Machine-learning estimates, not calculations

We ran ML-predicted r2SCAN+rVV10 on tetragonal TiGa3 (001) on cubic lithium fluoride (100) (remark: this method failed a lab check: work of separation) and found that its separation work is 0.44 J m-2.
We ran ML-predicted r2SCAN+rVV10 on hexagonal titanium (10-10) on rhombohedral lithium niobate (11-20) (remark: this method failed a lab check: work of separation) and found that its separation work is 3.81 J m-2.
When orthorhombic tantalum monoboride (010) on tetragonal barium trisulfide (001) is calculated with ML-predicted r2SCAN+rVV10 (remark: this method failed a lab check: work of separation), the separation work is 3.38 J m-2.
We ran ML-predicted r2SCAN+rVV10 on F-43m AlAs(100) on Fd-3m Si(110) and found that its separation work is 2.36 J m-2.
We ran ML-predicted r2SCAN+rVV10 on a film of lead (001) on alumina (100) (β-gallia structure) (remark: this method failed a lab check: a work of adhesion's change between two substrates) and found that its ideal work of separation (W_sep) is 0.36 J m-2.
We ran ML-predicted r2SCAN+rVV10 on cubic cobalt (110) on monoclinic strontium dialuminate (110) (remark: this method failed a lab check: work of separation) and found that its separation work is 1.31 J m-2.
We ran ML-predicted r2SCAN+rVV10 on tetragonal titanium aluminide (110) on cubic copper (110) and found that its separation work is 3.09 J m-2.
When monoclinic molybdenum dioxide (010) on cubic nickel (111) is calculated with ML-predicted r2SCAN+rVV10, the separation work is 1.81 J m-2.